# Predictions of a model fitted to DFT for possibly hypothetical materials

mercury(II) telluride (HgTe) (P3$_{1}$21, no. 152), interstitial H atom / an ML model of the study of a defect (r2SCAN+rVV10, against HSE06's band edges) (remark: further charges may be stable) / defect formation energy at mid-gap under the most favorable growth conditions: 1.46 eV
NiCr$_{2}$P$_{3}$ (C2/m, no. 12), (110) facet / ML-DFT (PBEsol) / surface energy σ: 1.69 J m-2